Surrogate-model predictions

surrogate r2SCAN+rVV10 gives Na₂O(110) covered by Ru₂Si(010) (remark: this method failed a lab check: work of separation) a work of separation per unit area of 1.68 J/m².